Machine-learning estimates, not calculations

According to surrogate HSE06, the In_Hf substitutional defect and an extra O atom between lattice sites side by side in monoclinic HfO2 (space group P21/c) (remark: shallow levels aren't counted) has a ε(0/-1) referenced to the valence band edge of 1.29 eV.

According to surrogate HSE06, the Cd_Cu substitutional defect paired with P substituting for Cu at nearest-neighbour distance in cuprite Cu2O (remark: shallow levels aren't counted) has a CBM-referenced depth of ε(+2/+1) of 1.59 eV.

At the surrogate HSE06 level, the nearest-neighbour configuration of La at a site normally held by Ga and one Co atom in an interstitial position in β-Ga2O3 (space group C2/m) shows a binding energy of the complex formed via La_Ga(+1) + Co_i(+2) → La_Ga–Co_i(+3) of -0.35 eV.

At the ML-HSE06 level, Pd on the Si sublattice paired with the C_Si substitutional defect at nearest-neighbour distance in 3C-SiC shows a E_B (neutral) of 0.39 eV.